formula; space group; case; method; remark; result
Mg5CdO6; C2/m; -; ML-r2SCAN+U and HSE06; -; high-frequency dielectric constant ε∞ 3.3
Y5Ga2Se; I4/mcm; -; ML-DFT-r2SCAN; -; estimated energy gap 0.0 eV
MgMo2O7; P-1; (010) surface; ML-r2SCAN+U+rVV10; -; ionisation energy 8.5 eV
IrAsS; P21/c; -; ML-DFT-r2SCAN; -; effective mass (holes) 0.5 m_0
NaCu2PSe4(102) surface; I-42m; -; ML-r2SCAN+rVV10; -; ionisation energy 5.0 eV
Mn2GeO6; Pmma; calculated at 300 K; ML-r2SCAN+U; -; lattice contribution to thermal conductivity in the isotopically pure limit 41 W/mK
Si1−xGex (x = 0.875)/ZnS1−xSex (x = 0.75) (substrate: ZnSe(001)); -; -; ML-HSE06 + spin-orbit coupling; this method failed a lab check; band offset VBM(Si0.125Ge0.875) − VBM(ZnS0.25Se0.75) 1.5 eV
SrHfxTi1−xO3 (x = 0.5)/LaScO3 (substrate: GdScO3(001)); -; -; an ML model of a dielectric-dependent hybrid + spin-orbit coupling; this method failed a lab check; band offset VBM(SrHf0.5Ti0.5O3) − VBM(LaScO3) -0.2 eV
Sb(01-12)/single-layer MoS2 contact; -; -; ML-r2SCAN+rVV10 with HSE06 band edges; this method failed a lab check; Schottky barrier Φn 0.3 eV
amorphous Sb10Se90; -; -; ML-r2SCAN+rVV10; a learned potential made the glass; energy of formation from the elements 0.0 eV per atom
YHf4S8; R-3m; (01-18) surface; an ML model of the study of adsorption in HSE06 (starting from r2SCAN's structures); -; ΔE_ads(H2O) at the HSE06 level -1.1 eV
K2B2Se7; C2/c; -; ML-r2SCAN+rVV10; -; effective mass of electrons 0.9 m_0
Ca7ScSn7Ge7C; C2/m; -; ML-DFT-r2SCAN; -; plasma frequency ωp 2.8 eV
BeTlSb; Pnma; -; ML-r2SCAN+rVV10; -; effective mass (holes) 0.27 m_0
NaNbH2Cl8; P-1; -; ML-r2SCAN+rVV10; -; effective mass of electrons 5 m_0
Ni2Ti3O8; C2/m; (10-1) surface; ML-r2SCAN+U; -; ionisation energy 7.0 eV
BaAgSb; P63/mmc; neutral Sb vacancy, Sb-rich; ML-r2SCAN+rVV10; -; energy of formation 3.6 eV
SrCa3Mn3FeSi8O24; P-1; -; ML-r2SCAN+U; -; K0 108 GPa
BaNiCr2O8; P-3m1; -; ML-DFT-r2SCAN; -; total (electronic + ionic) dielectric constant 9
NaGdO2(0001) surface; R-3m; -; ML-r2SCAN+rVV10; -; ionisation energy 2.8 eV
ScTa5C5; Cm; -; ML-DFT-r2SCAN; -; plasma frequency ωp 3.5 eV
Be3Sb4Cl24F2; P2/c; -; ML-r2SCAN+rVV10; -; effective mass (holes) 12 m_0
Sr2PdAg(001) surface; P4/mmm; -; ML-DFT-r2SCAN; -; DFT-r2SCAN adsorption energy of atomic oxygen -1.8 eV
MgEr in contact with diamond(111); -; -; ML-r2SCAN with HSE06 band edges; "this method failed a lab check; 4f levels left out"; Schottky barrier Φn 4.2 eV
AcGaO3; Pm-3m; (100) surface, from the bulk band edges; ML-DFT-r2SCAN; -; ionisation energy 5.0 eV
Ti3Al on amorphous HfSiO4; -; -; ML-DFT-r2SCAN; "a learned potential made the glass; this method failed a lab check"; eWF 3.9 eV
ThCrSe6; Pm; carriers: electrons; ML-HSE06 with spin-orbit coupling where it matters, over all directions; -; effective mass of electrons 0.7 m_0
F-43m GaP(110) on I-42d CuInTe2(110); -; -; ML-r2SCAN+rVV10 with HSE06 band edges; -; band offset VBM(GaP) − VBM(CuInTe2) -0.5 eV
Na2NiPTe4; I-4; interstitial Rb; an ML model of the study of a defect (r2SCAN+rVV10, against HSE06's band edges); further charges may be stable; defect formation energy E_f (EF at midgap, most favorable chemical potentials) 2.0 eV
Cd2AlPH4(101) surface; I-4; -; ML-DFT-r2SCAN; -; surface energy 0.5 J m⁻²
RbAcPtO3(001) surface; C2/m; -; ML-DFT-r2SCAN; -; surface energy 0.3 J m⁻²
Ti2CCl2/single-layer MoSe2 contact; -; -; ML-r2SCAN+rVV10 with HSE06 band edges; this method failed a lab check; Schottky barrier Φn 0.9 eV